At the ML-r²SCAN with HSE06 band edges level, Te_{Ga} in InGa3N4 [P3m1] (remark: further charges may be stable) shows a trap level E_t − E_v (0/1+) of 1.71 eV.

According to ML-r²SCAN+rVV10, Fr4OsO4 [I4/m] (temperature: 300) has an isotopically pure average lattice thermal conductivity at 300 K (r2SCAN, BTE) of 0.92 W/(m·K).

At the ML-r2SCAN level, amorphous (Al2O3)0.534(Sc2O3)0.161(TiO2)0.186(SiO2)0.119 (remark: a learned potential made the glass) shows a formation energy E_f of -3.22 eV per atom.

According to ML-r2SCAN, Hf2Pd9Sn [P4/mmm] has an elastic shear modulus of 83 GPa.

At the ML-HSE06 level, amorphous (TiO2)0.564(Y2O3)0.227(SrO)0.209 (remark: a learned potential made the glass) shows a predicted E_g (with band tails) of 4.49 eV.

According to ML-r2SCAN, the (100) Gd2(CO3)3 surface [I213] (from the bulk band edges) has an ionization potential (IP) of 7.97 eV.

According to ML-r2SCAN, amorphous Co63Hf16Sn12La9 (remark: a learned potential made the glass) has a volumetric mass density of 9.62 g/cm^3.

At the ML-HSE06 level, Va_{Y}^0 in Y2Ga3Sn2Ir2 [P-4] (Y-rich chemical potentials) shows a ΔE_f of 3.45 eV.

At the ML-r²SCAN+rVV10 with HSE06 band edges level, Sn(100)/corundum-type In2O3(01−12) shows an electron barrier height of -0.35 eV.

At the ML-r²SCAN+rVV10 level, bilayer Pb2Sb2S5 (remark: this method failed a lab check) shows a separation energy per unit area of 0.297 J m-2.

At the ML-r2SCAN level, Ti6VTe2 [P4/mmm] shows an enthalpy of formation of -0.33 eV per atom.

According to an ML model of a dielectric-dependent hybrid + spin-orbit coupling, β-Al0.75Ga1.25O3/β-Al1.25In0.5Ga0.25O3 (substrate: β-Al1.5Ga0.5O3(−201)) (remark: this method failed a lab check) has an electron barrier from β-Al0.75Ga1.25O3 into β-Al1.25In0.5Ga0.25O3 of -0.14 eV.

According to ML-r²SCAN+rVV10, K2ICl [R-3m] has an enthalpy of formation of -1.97 eV per atom.

According to ML-r2SCAN, the (100) BaCa2(CO3)2I2 surface [Cmcm] (from the bulk band edges) has an ionization potential (IP) of 6.15 eV.

At the ML-r²SCAN+rVV10 level, the (310) Mg2CdTe3 surface [Cmc21] shows a surface energy σ of 0.39 J m-2.

According to ML-r²SCAN+rVV10 with HSE06 band edges, the cubic RuSi(100)/cubic Si(110) heterojunction, fit 3 has a hole barrier from RuSi into Si of 0.22 eV.

According to ML-HSE06 + spin-orbit coupling, CdTe/Zn0.0625Cd0.9375Se0.125Te0.875 (substrate: CdTe(110)) (remark: this method failed a lab check) has an electron barrier from CdTe into Zn0.0625Cd0.9375Se0.125Te0.875 of -0.19 eV.

At the ML-r²SCAN+rVV10 level, Mn in dilute solid solution in Sb (antimony) [R-3m] shows a heat of solution ΔH_sol from the pure element of 0.63 eV.

According to ML-DD-r²SCANH with spin-orbit coupling, InTiMoO6 [P42nm] has a predicted E_gap of 2.14 eV.

According to ML-PBEsol + spin-orbit coupling, Al3Sn [I4/mmm] has a bulk resistivity at room temperature of 5.8 μΩ cm.

At the ML-r2SCAN level, LaAg4Ga [Cmmm] shows an elastic shear modulus of 31.6 GPa.

According to ML-r²SCAN+rVV10, YAg6Sn6 [P42/mbc] has a bulk modulus B of 77 GPa.

According to ML-r2SCAN, Va_{O}^0 in Sr2Si3O8 [P21/c] (O-rich chemical potentials) has a ΔE_f of 5.66 eV.

According to ML-r²SCAN with HSE06's shift, amorphous Zr0.74Al0.26O0.896N0.649 (remark: a learned potential made the glass; this method failed a lab check) has a predicted optical band gap (Tauc) of 3.30 eV.

According to ML-r²SCAN+rVV10, the (21-30) CsMo3Te3 surface [P63/m] has a work function φ of 3.27 eV.

At the ML-r2SCAN level, Y3KO [I4/mmm] shows a predicted E_gap of 0.00 eV.

According to ML-r2SCAN, the (112) surface of Y2Mg2Ag [I4/mmm] has a work function φ of 3.34 eV.

According to ML-r2SCAN, Mg2Zn2Hg2Te3Se3 [P-4] (remark: without LO-TO splitting) has a highest Γ-point phonon frequency of 278 cm^-1.

According to ML-r²SCAN+rVV10, V2TaS6 [C2/m] (remark: without LO-TO splitting) has a highest Γ-point phonon frequency of 409 cm^-1.

According to ML-r2SCAN, Y4N2S3 [C2/m] has a m_e* of 0.92 m_e.

At the ML-r²SCAN+rVV10 level, Ca2YInTe5 [Cmc21] shows an elastic shear modulus of 17.5 GPa.

According to ML-r²SCAN+rVV10, the (107) Cs5Ir8B8 surface [I4/mmm] has a work function φ of 2.47 eV.